ML estimates for known or invented materials:

Compound	Symmetry	Method	Remark	Predicted E_g [eV]
SrTb12Pd2MoO24	P-1	ML-HSE	4f levels left out	2.53
Rb₉Al₂In₃Sb₈	P3m1, No. 156	ML-HSE	-	0.89
C₄H₁₀BaCl₈O₆	C2/c, No. 15	ML-HSE	-	5.68
KGeTe	R3̄m, No. 166	ML-HSE	-	0.35
SrZn₂FeH₈	P3̄m1, No. 164	ML-HSE	-	3.65
C₁₀H₁₀Ta₄S₂	C2/c, No. 15	ML-HSE	-	0.70
Mg7PtW16O56	P1	ML-HSE	-	2.69
LiTl₂CdAlS₄	C222, No. 21	ML-HSE	-	2.17
C₂₄H₃₂Cl₂Lu₈O₂Ge	P1̄, No. 2	ML-HSE	-	3.60
NaCr₂Te₄	Fd3̄m, No. 227	ML-HSE	-	0.00
AuP₃H₂	P6₁22, No. 178	ML-HSEsol	-	1.54
Ti₄H₄BrKN₂O₃	P2₁/c, No. 14	ML-HSE	-	1.97
Cu₂BePbTeSe₃	Pc, No. 7	ML-HSE	-	0.46
Bi₅Al₂O₁₂	C2/m, No. 12	ML-GW (G0W0@HSE06)	-	1.15
Li₄ZrTcO₆	C2, No. 5	ML-HSE	-	3.55
Cs₂LiCoH₆	P3̄m1, No. 164	ML-G0W0 with spin-orbit coupling	-	4.82